Task: estimate the ML-r²SCAN+rVV10 result for Ba2 Cu6 Np3 Ra4 S15 in No. 12.
Answer: estimated band gap 0.6 eV

Q: What does ML-DFT-r2SCAN give for Bi2 Sc3 Se1 in No. 71?
A: The estimated band gap is 0.0 eV.

Q: What does ML-r²SCAN+rVV10 give for HfI3 in P21/m?
A: The estimated band gap is 0.2 eV.

Q: What does ML-DFT-r2SCAN give for La4Ni3Au in I41/acd?
A: The estimated band gap is 0.0 eV.

Task: estimate the ML-DFT-r2SCAN result for Ba1 Ga2 Sn6 in No. 123.
Answer: estimated band gap 0.0 eV

Q: What does ML-r²SCAN+rVV10 give for Te6 Zr5 in No. 194?
A: The estimated band gap is 0.0 eV.

Task: estimate the ML-DFT-r2SCAN result for Hf5 O19 W3 in No. 5.
Answer: estimated band gap 2.8 eV

Q: What does ML-r²SCAN+rVV10 give for Cd2 O4 Os1 Ra6 in No. 6?
A: The estimated band gap is 0.0 eV.

Task: estimate the ML-DFT-r2SCAN result for S11 Ta9 in No. 176.
Answer: estimated band gap 0.0 eV

Task: estimate the ML-r²SCAN+rVV10 result for K2 Mg1 Se6 Zr2 in No. 12.
Answer: estimated band gap 1.5 eV

Q: What does ML-DFT-r2SCAN give for Ba2 Bi3 O18 Os4 Sr1 in No. 63?
A: The estimated band gap is 0.0 eV.

Task: estimate the ML-DFT-r2SCAN result for KCuZnTiSe3S in Ama2.
Answer: estimated band gap 1.7 eV

Task: estimate the ML-DFT-r2SCAN result for Ni4 U5 in No. 193.
Answer: estimated band gap 0.0 eV

Q: What does ML-DFT-r2SCAN give for Al2 Mg1 O6 Si1 in No. 19?
A: The estimated band gap is 6.0 eV.

Task: estimate the ML-r²SCAN+rVV10 result for La3CoGaS7 in P63.
Answer: estimated band gap 0.8 eV

Q: What does ML-DFT-r2SCAN give for In1 Ni2 Sb1 Zr2 in No. 6?
A: The estimated band gap is 0.5 eV.